Compound  Space group  Case  Method  Remark  Result
PtTe/1L-h-BN  -  -  ML-r2SCAN+rVV10 with HSE06 band edges  this method failed a lab check  electron Schottky barrier 3.58 eV
LiNaSi6O13  P2_1/c  -  ML-r2SCANh  -  high-frequency dielectric constant 2.26
K2SnCl4·H2Au  Pnma  -  ML-r2SCAN  -  mh* 2.55 mₑ
AlSb (001) contacted by PdSn3  -  -  ML-r2SCAN with HSE06 band edges  this method failed a lab check  electron Schottky barrier 0.95 eV
amorphous Ti8Si25Se56S11 (at.%)  -  -  ML-r2SCAN+rVV10  a learned potential made the glass  material density 3.27 g/cm3
HoCoO3 (holmium cobaltite)  Pnma  -  ML-HSE06  4f levels left out  predicted Eg 3.26 eV
amorphous (Al2O3)0.288(ZrO2)0.536(HfO2)0.157(Nb2O5)0.02  -  -  ML-r2SCAN with HSE06's shift  a learned potential made the glass; this method failed a lab check  predicted Tauc optical gap 4.91 eV
V8Mg3RaO24  Immm  vanadium self-interstitial  ML-r2SCAN with HSE06 band edges  further charges may be stable  (+/0) CTL above the VBM 3.06 eV
amorphous Ba0.38Hf0.34Si0.16Zr0.12O1.34N0.18  -  -  ML-r2SCAN+rVV10  a learned potential made the glass  energy of formation from the elements -3.20 eV per atom
Sm2O2SiN2  P-3m1  -  ML-r2SCAN  -  low-frequency dielectric constant 17.6
Rb2NaPdF6  P21/c  -  ML-HSE06  -  predicted Eg 2.79 eV
SiGe (25% Ge)/Si0.25Ge0.6875Sn0.0625 interface, pseudomorphic on Si0.75Ge0.25(001)  -  -  ML-HSE06+SOC  this method failed a lab check  CBM of Si0.25Ge0.6875Sn0.0625 relative to Si0.75Ge0.25 0.19 eV
Rh (100)/1L-SnS  -  -  ML-r2SCAN+rVV10  -  unrelaxed work of adhesion 3.02 J m-2
Zr4Fe8CuNi9Ir2  I4/mmm  -  ML-r2SCAN  -  ΔHf -0.27 eV per atom
GaAgTi6  Pmm2  (120) face  ML-r2SCAN  -  chlorine adsorption energy calculated with the r²SCAN functional -3.02 eV
AuCu2AsTe4  I-42m  -  ML-r2SCAN+rVV10  -  predicted Eg 0.00 eV
VTe2I2  C2/m  -  ML-HSE06  -  high-frequency dielectric constant 7.63
Zn  Fm-3m  dilute La solute  ML-r2SCAN  -  ΔH_sol (elemental solute reference) 0.23 eV
Ge7Si9  Pm  Sb(Ge) center, in the growth limit that most favours this defect  ML-r2SCAN with HSE06 band edges  further charges may be stable  defect formation energy with EF halfway between the VBM and CBM 0.75 eV
InPt3Mg2  P4/mmm  Va(Pt)× center, under platinum-rich conditions  ML-r2SCAN  -  formation enthalpy 1.21 eV
Mg2Ni5GeB2  P4/mbm  -  ML-r2SCAN  -  ΔHf -0.31 eV per atom
ZnTe/Zn0.0625Mg0.9375Te on Zn0.0625Mg0.9375Te(001)  -  -  ML-HSE06+SOC  this method failed a lab check  CBM of Zn0.0625Mg0.9375Te relative to ZnTe 0.48 eV
Al3Sc (111)/LaScO3 (010) interface  -  -  ML-r2SCAN+rVV10 with HSE06 band edges  -  electron Schottky barrier 2.31 eV
Zn2SbAs2P  P-1  temperature: 300  ML-r2SCAN  -  isotropic average of the lattice thermal conductivity tensor at 300 K without isotopic disorder (phonon Boltzmann equation, r2SCAN meta-GGA) 12.7 W/(m K)
GaSb (001) contacted by Nb  -  -  ML-r2SCAN  -  interfacial energy σ 0.48 J m-2
Tl4BrCl3  Pmmm  (112) face, from the bulk band edges  ML-r2SCAN+rVV10  -  ionisation energy 5.47 eV
film of β-Mo2N (001) on tetragonal GeO2 (110)  -  -  ML-r2SCAN+rVV10  this method failed a lab check  interfacial work of separation 1.93 J m-2
Tl2PdSnSe4  I4/mcm  (105) surface  ML-r2SCAN  -  surface formation energy 0.21 J m-2
amorphous SiO2/HfO2 interface modified by an oxide layer of 75 at.% V and 25 at.% U on a cation basis  -  -  ML-r2SCAN  a learned potential made the glass; this method failed a lab check; the HfO2 is largely crystalline  gate threshold voltage shift -0.241 V
amorphous SiO2/HfO2 with an oxide layer of 50% Al and 50% Na  -  -  ML-r2SCAN  a learned potential made the glass; this method failed a lab check; the HfO2 is largely crystalline  gate threshold voltage shift -0.846 V
amorphous Ta63Sb18S19 (at.%)  -  -  ML-r2SCAN with HSE06's shift  a learned potential made the glass; this method failed a lab check  predicted Tauc optical gap 2.43 eV
C22H16N2O14  P-1  -  ML-r2SCAN+rVV10  -  mh* 11.0 mₑ